{"compound": "tetragonal La4Ge2Sb", "space_group": "I-42d", "system": "(211) surface", "method": "ML-r2SCAN meta-GGA", "E_vac − E_F [eV]": 2.87}